Machine-learning estimates for known or invented materials (not simulated directly).

compound & symmetry & theory & result \\
\hline
film of Rh (001) on Ta2O5 (100) (B-type pentoxide type) & - & ML-r2SCAN+rVV10 with HSE06 band edges & n-type Schottky barrier 1.36 eV \\
trigonal K3Ti(O2)2F3 & #150 & ML-hybrid DFT (HSE06) & static dielectric constant 7.5 \\